# Values estimated by a neural network for possibly hypothetical materials (not simulated directly)

We ran ML-DFT (r2SCAN) on Ni5Pd2Pt5 (C2/m) and found that its bulk elastic modulus is 219 GPa. When Ba2SrWN4 (Pmmn) is calculated with ML-DFT (r2SCAN), the estimated band-gap energy is 2.01 eV. We ran ML-r²SCAN and r²SCAN+rVV10 on ZnAlAsSe (R3m) and found that its clamped-ion dielectric permittivity ε(∞) is 7.27. We ran ML-r²SCAN+U on Na2MnI2Cl2 (C2/m) and found that its bulk elastic modulus is 18.4 GPa. We ran ML-r²SCAN+rVV10 on HfVAt6 (P-31m) and found that its modulus of rigidity (G) is 7.8 GPa. When the (113) surface of Ca6Y2ZrAlSn3N7 (P4/mmm) is calculated with ML-DFT-PBEsol, the vacuum work function is 2.90 eV. When the (010) surface of Be4FeCuO4F4 (Cc) (from the bulk band edges) is calculated with ML-r²SCAN+U, the ionisation energy is 5.49 eV. We ran ML-DFT (r2SCAN) on the (112) surface of Ta3Re2Au2 (I4/mmm) and found that its vacuum work function is 4.31 eV. We ran ML-r²SCAN+rVV10 with HSE06 band edges on P-3m1 ZrS2(0001) on F-43m BAs(100) and found that its band offset VBM(ZrS2) − VBM(BAs) is -0.95 eV. When I4/mmm Sr2TiO4(110) on Cmcm BaPdS2(110) is calculated with ML-r²SCAN+rVV10 with HSE06 band edges, the band offset VBM(Sr2TiO4) − VBM(BaPdS2) is -1.99 eV. We ran ML-DFT (r2SCAN) on Ba3GdIrO6 (R-3c) and found that its m_h* is 4.6 m0. When the (001) surface of HoTa2 (I41/amd) is calculated with ML-DFT (r2SCAN), the vacuum work function is 2.95 eV. We ran ML-DFT (r2SCAN) on GaBMoO6 (P2/c) (remark: without LO-TO splitting) and found that its maximum zone-center phonon frequency (no LO-TO splitting) is 1138 cm⁻¹. When LaPtSn (Pmmn) is calculated with ML-DFT (r2SCAN), the resistivity ρ at 300 K is 56 uOhm cm. When monolayer WS2 on CoSi2(110) is calculated with ML-r²SCAN+rVV10, the work of adhesion W_adh for rigid separation is 0.45 J m⁻². When CsGaSeSO8 (R-3) is calculated with ML-DFT (r2SCAN), the estimated band-gap energy is 4.21 eV.